The numbers that follow are not calculations or measurements: all are machine-learned estimates of what the specified method would give. Some random noise has been added.

Going by estimated HSE06, the pair binding energy for one Ba atom in place of a host Si atom as a nearest neighbour of an interstitial Ta atom in Si (remark: all defects neutral) should be 2.48 eV.
For a complex of Ag on the Si sublattice and the Cu-on-Si substitution at nearest-neighbour separation in SiGe (F-43m), estimated HSE06 gives the pair binding energy (neutral charge states, negative if unbound) as 0.70 eV.
System: one H atom in an interstitial position at the amorphous Sc0.8Y0.2O1.5/Si(001) interface (remark: an idealized interface; a learned potential made the glass); functional: estimated r2SCAN; segregation energy per dopant atom: -0.5 eV.
The estimated r2SCAN+rVV10 number for the interfacial work of separation (both surfaces relaxed, impurity retained by the one that binds it more strongly) of the Zn(0001)/corundum-type Al2O3(0001) interface after the addition of Cl at a coverage of 1/2 ML (remark: this method failed a lab check: a work of adhesion's change between two substrates) is 1.0 J/m2.
For LaNi3 on Si(111) with a single B interstitial at the interface (remark: an idealized interface), estimated r2SCAN gives the bulk-to-interface transfer energy (dopant energy at the best interface site minus that in the semiconductor) as -3.4 eV.
The value we adopt for the estimated HSE06 stepwise interstitial binding energy of Ta at an interstitial site added to a vacant site bordered by four Bi in substitutional positions in Si (remark: all defects neutral) is 0.9 eV.
Note on the first-neighbour pair formed by substitutional Sr on the Zr site and the vanadium-on-Zr substitution in monoclinic ZrO2 (remark: all defects neutral): pairwise binding energy with estimated HSE06 is about 5.0 eV.
Checked the estimated HSE06 pair binding energy for interstitial Ta in the first coordination shell of an interstitial Pd atom in Ge (Fd-3m) (remark: all defects neutral) and got about 0.9 eV.
With estimated HSE06, the pair binding energy (energy of the isolated neutral defects minus that of the neutral pair) for the Fe_i defect and a single vanadium interstitial in adjacent positions in the rutile SnO2 lattice is about 0.0 eV.
Based on estimated HSE06, the pair stabilization energy (energy saved by combining two neutral defects into a neutral complex) for Al on the Si sublattice and the Mn_Si substitutional defect on neighbouring sites in SiGe, ordered as zinc blende (the real alloy is random) is estimated at 0.53 eV.
